Learned estimates of DFT results (not calculations).

When trigonal TaY8Mo3 (P3m1) is calculated with ML-r²SCAN, the interband ε2 (1.5 eV) is 25.9.

We ran ML-r²SCAN on tetragonal Zr2Cu2Sn (P4/mbm) and found that its interband ε2 (1.5 eV) is 26.0.

We ran ML-r²SCAN on rhombohedral LiPd2Be15 (R-3m) and found that its interband ε2 (1.5 eV) is 20.3.

When rhombohedral ScAu5 (R32) is calculated with ML-r²SCAN, the interband ε2 (1.5 eV) is 20.4.

We ran ML-r²SCAN on orthorhombic Mn6InSc6 (Immm) and found that its interband ε2 (1.5 eV) is 23.3.

We ran ML-r²SCAN on hexagonal Ta4AuC2Sb (P-6m2) and found that its interband ε2 (1.5 eV) is 32.1.

When tetragonal NbVPt6 (P4/mmm) is calculated with ML-r²SCAN, the interband ε2 (1.5 eV) is 35.8.

We ran ML-r²SCAN on Zn3Fe21NiPt7 (R3m) and found that its interband ε2 (1.5 eV) is 25.7.